Machine-learning estimates, not calculations

Pm-3m LaB6(111) on P63/mmc AlTi4N3(0001)
functional: ML-estimated r2SCAN+rVV10
separation work: 3.97 J/m^2

P4/mbm RbAlF4(100) on Fdd2 Ba3P4(010)
functional: ML-estimated r2SCAN+rVV10
separation work: 0.46 J/m^2

Os (0001)/matlockite-type BiOCl (001) interface
functional: ML-estimated r2SCAN+rVV10
remark: this method failed a lab check: a work of adhesion's change between two substrates
ideal work of separation (W_sep): 0.46 J/m^2

LiZn (111) covered by NbC (100)
functional: ML-estimated r2SCAN+rVV10
separation work: 1.39 J/m^2

Bi (0001) covered by Ru5Si3 (110)
functional: ML-estimated r2SCAN+rVV10
separation work: 1.7 J/m^2

Pm-3m NiAl(110) on Pnma GdScO3(001)
functional: ML-estimated r2SCAN+rVV10
remark: this method failed a lab check: work of separation
separation work: 1.71 J/m^2

BaBiO3 (010) covered by NbB2 (10-11)
functional: ML-estimated r2SCAN+rVV10
remark: this method failed a lab check: work of separation
separation work: 2.57 J/m^2

LaCuO3 (11-20) covered by YB12 (100)
functional: ML-estimated r2SCAN+rVV10
separation work: 3.19 J/m^2

Au (100) covered by LaSn3 (111)
functional: ML-estimated r2SCAN+rVV10
separation work: 2.18 J/m^2

RuTe2 (111) covered by Au (111)
functional: ML-estimated r2SCAN+rVV10
remark: this method failed a lab check: work of separation
separation work: 1.57 J/m^2

ThRh3 (110) covered by Li (110)
functional: ML-estimated r2SCAN+rVV10
separation work: 2.73 J/m^2

Ti3InN (110) covered by Ti5Si3 (10-10)
functional: ML-estimated r2SCAN+rVV10
separation work: 4.57 J/m^2

CoGe (001) covered by ZrAl3 (001)
functional: ML-estimated r2SCAN+rVV10
separation work: 4.03 J/m^2

Sr2NBr (10-14) covered by Ar (111)
functional: ML-estimated r2SCAN+rVV10
separation work: 0.14 J/m^2

CuTe (001) covered by LaZn (111)
functional: ML-estimated r2SCAN+rVV10
separation work: 1.51 J/m^2

Rh2S3 (010) covered by SrAs (10-10)
functional: ML-estimated r2SCAN+rVV10
separation work: 1.83 J/m^2